Estimates, from a fitted model

ML-estimated energy of formation [eV/atom]
RuBi | 0.17
Sc3CrP4 | -1.3
Al2AgS3I | -1.0
AuSi | -0.05
Sc2Cu | -0.23
Na2Ta3Bi3O13 | -2.3
CsCrO2 | -2.1
RbRuSO4F | -1.7